| crystal | space group | method | hole mass [m_e] |
|---|---|---|---|
| Ba4Tl6Ge5Se17 | P-1 | ML-r²SCAN+rVV10 | 1.62 |
| ThSbCuTe3 | P21/m | ML-r²SCAN+rVV10 | 0.70 |
| Hg2ZnSiSeS3 | P-1 | ML-r²SCAN | 0.84 |
| Ca₃TeP₄O₁₅ | R-3, #148 | ML-r²SCAN+rVV10 | 12.7 |
| GdY₃O₄Br₄ | Pmm2, #25 | ML-r²SCAN | 1.78 |
| NbCoF₆ | Cmmm, #65 | ML-r²SCAN+U | 12.1 |
| VNa₃Se₂O₂ | Fmm2, #42 | ML-r²SCAN+rVV10 | 1.56 |
| AlCdPS | R3m, #160 | ML-r²SCAN+rVV10 | 0.71 |